Formula & Symmetry & Case & Theory & Remark & Result \\
\hline
Zn16Ni5Ge4Bi15 & P2 & - & ML-PBEsol & - & elastic shear modulus 24.1 GPa \\
I4 Sc1 & P$\bar{1}$ & (101) surface plane & ML-r2SCAN+rVV10 & - & surface energy γ 0.16 J/m2 \\
O6 Ru1 Te1 Zn1 & P4$_{2}$nm & - & ML-r2SCAN & without LO-TO splitting & highest Γ-point phonon frequency 768 cm^-1 \\
AuGa & Pnma & (121) surface & an ML model of the study of adsorption in HSE06+D4 (starting from r2SCAN's structures) & - & E$_{ads}$(H) from HSE06+D4 -0.08 eV \\
Tl2CaSnTe4 & I-42m & - & ML-r2SCAN and r2SCAN+rVV10 & - & static ε$_{r}$ 25.6 \\
amorphous B-Ga-O (27 at.% Ga and 4 at.% O, balance B, 2.184 g/cc) & - & - & ML-r2SCAN+rVV10 & a learned potential made the glass & formation energy per atom (E$_{form}$) 0.11 eV atom⁻¹ \\
gamma-NaAlO$_{2}$ & - & - & ML-r2SCAN & - & static ε$_{r}$ 6.09 \\
GaN–a-Lu$_{2}$Si$_{2}$O$_{7}$ interface & - & - & ML-r2SCAN with hybrid band edges & a learned potential made the glass; this method failed a lab check & conduction band offset (insulator minus the semiconductor) 2.78 eV \\
B12 Cr3 Mg2 Ti1 & Immm & - & ML-r2SCAN, from the Fermi surface & - & average unscreened plasma frequency 2.50 eV \\
Ta2NbTl & P4/mmm & (001) surface & ML-r2SCAN & - & DFT-r2SCAN NH$_{3}$ adsorption energy -1.04 eV \\
Ca5 In5 Ir2 Rh12 & P$\bar{3}$m1 & (10$\bar{1}$1) surface plane & ML-r2SCAN & - & surface energy γ 1.48 J/m2 \\
N8 Si2 Ti5 & P$\bar{4}$m2 & - & ML-r2SCAN+rVV10 & - & elastic shear modulus 182 GPa \\